# Neural-network predictions for possibly hypothetical materials (not calculations)

With ML-RPBE, we obtain for the (0001) facet of KLa2Se3 (No. 164) a DFT-RPBE adsorption energy E_ads of H of 0.34 eV.